Surrogate-model predictions for known or invented materials (not calculations).

## Sr2AlGaO5 (Cc)
ML-r2SCAN+U results
hole mass (along c): 2.0 m_e

## rhombohedral Sr6PdNb (R-3, #148)
ML-r²SCAN results
formation energy with spin-orbit coupling: 0.0 eV/atom

## orthorhombic Zr3MoN6 (Cmc2_1, #36)
ML-HSE results
electronic polarisability: 21 Å³ per formula unit

## tetragonal AgGaSiTe4 (I-4, #82)
ML-r2SCAN and r2SCAN+rVV10 results
ionic permittivity: 2.1